This document contains no calculations or measurements, only machine-learned estimates of what each named method would give. Some random noise has been added.

Next is the complex formed by oxygen on the silicon site and iron on the germanium site in zinc-blende SiGe (atomically ordered alloy), where surrogate HSE puts the binding energy (positive if they attract) (between neutral defects) at 1.89 eV.
Surrogate HSE puts the total cluster binding energy for the vacancy-centred AlAs3V cluster in α-Ge (remark: all defects neutral) at 4.9 eV.
Going by surrogate HSE, the E_bind (neutral pair from neutral constituents, energy cost of separating the pair) for Au in an interstitial position adjacent to Ag in an interstitial position in zinc-blende GeSi (chemically ordered alloy) should be 1.20 eV.
For an interstitial manganese atom attached to a monovacancy with one Sb substituted in its first shell in diamond-cubic Ge (remark: all defects neutral), the interstitial-to-cluster binding energy at the surrogate HSE level of theory is 3.2 eV.
At the surrogate HSE level, the pair binding energy (positive = bound) for neutral defects for the Zr_i-Mo_i complex in diamond-cubic Ge is about 1.8 eV.
As for substitutional Hf neighboring substitutional In in silicon-I, the binding energy (positive if they attract) (between neutral defects) with surrogate HSE comes out at 1.0 eV.
Result for a pair made of interstitial Mo and interstitial Fe in diamond-cubic germanium (No. 227), surrogate HSE level, binding energy Eb (neutral pair from neutral constituents, positive = bound): about 1.80 eV.
Applied to the complex formed when hafnium at an interstitial site joins a vacant site bordered by four Se in substitutional positions in germanium, surrogate HSE gives the trapping energy (energy released when the neutral cluster binds one more neutral interstitial) as 2.2 eV.
